# Learned estimates of DFT results for known or invented materials (not simulated directly)

Nb-doped Mo at 850 K was studied in ML-r2SCAN, where its free energy change per solute atom on segregation from the bulk to grain boundaries equals -0.1 eV.
Within ML-r2SCAN, Pd-doped Al at 450 K is found to have a free energy change per solute atom on segregation from the bulk to grain boundaries of -0.4 eV.